Properties predicted by machine learning (not calculations):

ML-r2SCAN predicts that monoclinic Ag2 Ge1 S2 Se2 Zn1 (space group C2) (at 300 K) has a kL (no isotope scattering) of 0.60 W/(m·K).
ML-r2SCAN predicts that monoclinic Ca2 Pd5 (space group C2/m) has a B0 of 104 GPa.
ML-r²SCAN+rVV10 gives SiO2-CaO-B2O3 glass (molar ratio 75.3:21.6:3.1) (remark: a learned potential made the glass) a Young's modulus E of 62 GPa.
ML-r²SCAN+rVV10 gives orthorhombic Ga1 In2 P9 Sr9 (space group Pnma) an E_form of -1.17 eV/atom.
ML-r2SCAN predicts that Ca2Au4GaSn3 (space group P-4m2) has a shear modulus μ of 15.9 GPa.
ML-r2SCAN gives the (001) surface of CaPd7Ge3 (space group P4/nmm) an oxygen adsorption energy calculated with the r²SCAN functional of -0.15 eV.
ML-r2SCAN gives PbHg3CdZn4Sn3O16 (space group P1) an E_form of -1.30 eV/atom.
ML-r²SCAN with HSE06's shift gives S76Ge24 glass (remark: a learned potential made the glass; this method failed a lab check) an estimated optical band gap (Tauc) of 2.42 eV.
ML-r²SCAN+rVV10 predicts that trigonal Cs2 Ge1 Mg1 S2 Zn2 (space group P3m1) has an estimated band gap Eg of 0.37 eV.
ML-r²SCAN with HSE06's shift gives Ga0.83Ba0.17O0.57N0.57 glass (remark: a learned potential made the glass; this method failed a lab check) an estimated optical band gap (Tauc) of 2.72 eV.
ML-r²SCAN+rVV10 gives triclinic Bi9 Co6 Nb6 Pd8 Te3 (space group P1) a Drude plasma energy ħΩ_p of 1.38 eV.
ML-HSEsol gives PtRuO4 (space group P-1) an estimated band gap Eg of 1.29 eV.
ML-r2SCAN predicts that Ga/La site exchange in cubic Ga1 La3 O6 (space group Ia-3) (charge: 0) has a ΔE for site exchange of a nearby atom pair of 1.56 eV.
ML-r2SCAN gives amorphous Si46Al28La26 oxynitride with 8% N (remark: a learned potential made the glass) a formation energy per atom (ΔEf) of -3.04 eV/atom.
ML-HSE06 gives N on O's site in BaCa(SiO3)2 (space group P21/m) (remark: further charges may be stable) a transition level ε(0/-1) measured from the VBM of 2.22 eV.
ML-r2SCAN predicts that W3Ta on amorphous ZrO2 (remark: a learned potential made the glass; this method failed a lab check) has an eWF of 4.00 eV.
ML-r²SCAN0 predicts that NaSrAs (space group F-43m) has a low-frequency dielectric constant of 10.0.
ML-r²SCAN+rVV10 predicts that rhombohedral Bi14 S8 Te13 (space group R-3) (remark: without LO-TO splitting) has a highest optical phonon frequency at Γ of 243 1/cm.
ML-r2SCAN predicts that cubic C1 Mn3 Nb3 (space group Fd-3m) has an E_form of -0.25 eV/atom.
ML-HSE06 gives monoclinic Al7 Cu4 O16 Sb1 (space group P2/m) an estimated band gap Eg of 0.91 eV.
ML-r²SCAN with HSE06 band edges gives antisite Pt on the Si sublattice (PtSi) in monoclinic Li1 O6 Pt1 Si2 (space group C2/c) (remark: further charges may be stable) a transition level ε(0/-1) measured from the VBM of 1.51 eV.
an ML model of a learned potential gives Al0.4Si0.33Ta0.17Ti0.1O1.19N0.46 glass a dens. of 3.95 g/cm^3.
ML-r2SCAN predicts that hexagonal lithium iodide (LiI) (space group P63mc) has a B0 of 16.5 GPa.
an ML model of the study of adsorption in HSE06+D4 (starting from r²SCAN+rVV10's structures) predicts that monoclinic La10 Te19(11-1) (space group P2/m) has an adsorption energy ΔE_S calculated with HSE06+D4 of -0.63 eV.
ML-r2SCAN predicts that orthorhombic Eu4 In2 Nb1 O14 Sb1 (space group P212121) has a low-frequency dielectric constant of 21.4.
ML-r²SCAN+rVV10 with HSE06 band edges predicts that P63mc InN(10-10) on I-42d MgSiAs2(001), fit 2 has a valence-band edge of the film above that of the substrate of -0.74 eV.
ML-r2SCAN gives monoclinic Al4 Sc3 Zn2(110) (space group C2/m) a specific surface energy of 1.50 J m-2.
an ML model of a learned potential predicts that Sc2O3-MgO-Ta2O5-SiO2 glass (molar ratio 22.5:39.4:18.3:19.7) has a dens. of 4.85 g/cm^3.
ML-r2SCAN gives orthorhombic Ni1 Ru2 Sn1(100) (space group Amm2) a nitrogen adsorption energy calculated with the r²SCAN functional of -0.13 eV.
ML-r2SCAN gives SiO2-Na2O-Al2O3 glass (molar ratio 78.8:12.7:8.5) (remark: a learned potential made the glass) a static k value of 5.16.
ML-HSE06 gives orthorhombic B4 C1 Cs1 N3 (space group Pccn) an estimated band gap Eg of 2.01 eV.
ML-r²SCAN+rVV10 gives monoclinic H12C11S3N8(100) (space group P21) (from the bulk band edges) an ionisation energy of 5.52 eV.